Estimates, from a fitted model

ML-estimated lattice constant c [nm]
P6_3/mmc OSTe = 0.73
P-6 Cd5NiSi9Ba9O33 = 0.58
I4/mmm AgKS2Zn = 1.46
R-3c Ir6Na3Nd14O36 = 1.14
P-62m Ga2Ge3Zn6 = 0.68
P-3m1 Br2OTi2 = 1.20
P63/mmc Ni0.99Te0.31Bi0.693In0.007 = 0.78
I4/mmm Ba0.25Mg0.75Co2P2 = 1.21